Estimates for ideal, clean interfaces

Within ML-r²SCAN+rVV10, the Nb₄N₅(001)/CdAs₂O₆(101̄0) interface (remark: this method failed a lab check: work of separation) is found to have a work of separation (WoS) of 3.17 J/m².
Within ML-r²SCAN+rVV10, the MoSi₂(101)/HoRh(111) interface is found to have a work of separation (WoS) of 3.97 J/m².